ML-hybrid DFT (HSE06) predicts that Ag9PSe2O2F12 (space group P2/m) has a predicted minimum vertical gap between the valence and conduction bands of 1.74 eV.